Estimates, from a fitted model

For each compound: ML-estimated Debye temperature [K]; ML-estimated bulk modulus [GPa]
Ba₃BiRhO₆: 275 90
MgMn6Sn3.6Ga2.4: 315 73
BaBiCl₄: 164 28
LaNiIn2: 228 73
Se₇Tl₂Zn₆: 211 46
Ba₀.₈₅Rh₀.₇As₁₂Ir₃.₃: 313 140
KCaLi₆As₃: 379 33
Er₄InH₂Ga₄: 291 79
MnSb₂: 246 49
Ce3GeSb5 (P63/mcm): 217 63
Si0.99Sb0.01: 602 90
Nd₀.₂₄₅Pr₀.₇₃₅Sb₀.₈₁Te₁.₂₁ (P4/nmm): 212 60
Ir0.44K0.56O2: 219 26
YCaO: 392 69
NaCo₂As₂: 254 50
BaCrFeP₂: 355 68
Al0.9Pt0.1: 421 100
Ta₂P: 351 230
CaAu₃: 179 100
NaBi(CrO4)2: 319 67
Ca₃Mo₃OsO₁₄: 358 80
Ni₁₅Ir₂O₁₅ (Pm3̄m): 511 200
TiV₆Si₆ (Cmcm): 677 180
AlS: 323 32